Machine-learning estimates, not calculations

Q: What does ML-predicted hybrid DFT (HSE06) give for the Hf_Al–C_i pair in rhombohedral perovskite LAO?
A: The binding energy E_b (positive means attraction) for Hf_Al^{+1} + C_i^{-2} ⇌ (Hf_Al-C_i)^{-1} is 1 eV.

Task: estimate the ML-predicted hybrid DFT (HSE06) result for Zn on Si's site next to a vacancy of Si in β-Si3N4 (P63/m).
Answer: binding energy E_b (positive means attraction) for Fermi level at the conduction band minimum -2.57 eV

Q: What does ML-DFT (r2SCAN) give for antimony diffusing interstitially in β-gallium(III) oxide (1- charge state)?
A: The migration barrier is 0.48 eV.

Task: estimate the estimated hybrid DFT (HSE06) result for the Ca_Zr–Sn_Zr pair in monoclinic zirconium dioxide.
Answer: binding energy E_b (positive means attraction) for neutral pair from neutral constituents 0.41 eV

Q: What does surrogate hybrid DFT (HSE06) give for the V_Al–Cu_i pair in sapphire (aluminum oxide)?
A: The binding energy E_b (positive means attraction) for Fermi level in the middle of the gap is 2.83 eV.

Task: estimate the ML-predicted hybrid DFT (HSE06) result for a vacancy of Se next to interstitial Ni in zinc-blende ZnSe (F-43m).
Answer: binding energy E_b (positive means attraction) for Fermi level in the middle of the gap 0.53 eV

Q: What does ML-predicted hybrid DFT (HSE06) give for the V_Ti–V_Ti pair in anatase titania?
A: The binding energy E_b (positive means attraction) for V_Ti^{-4} + V_Ti^{0} ⇌ (V_Ti-V_Ti)^{-4} is 0.63 eV.

Task: estimate the ML-predicted hybrid DFT (HSE06) result for rhenium diffusing interstitially in hexagonal lanthana (1- charge state).
Answer: migration barrier 1.44 eV

Q: What does surrogate hybrid DFT (HSE06) give for Zn on Ge's site next to interstitial Cl in α-quartz GeO2 (P3121)?
A: The binding energy E_b (positive means attraction) for neutral pair from neutral constituents is 3.5 eV.

Task: estimate the ML-hybrid DFT (HSE06) result for the Ca_Si–Ga_Si pair in alpha-quartz silicon dioxide (No. 154).
Answer: binding energy E_b (positive means attraction) for Fermi level at the valence band maximum 1.39 eV

Task: estimate the ML-estimated DFT (r2SCAN) result for vacancy-mediated beryllium diffusion on the zinc sublattice in zinc-blende ZnS (2- charge state).
Answer: migration barrier 1.54 eV

Task: estimate the ML-estimated hybrid DFT (HSE06) result for a defect pair of nitrogen incorporated on the oxygen sublattice and the vanadium interstitial in monoclinic hafnia (remark: shallow levels aren't counted).
Answer: charge-state transition level (−1/0) referenced to the VBM 4.5 eV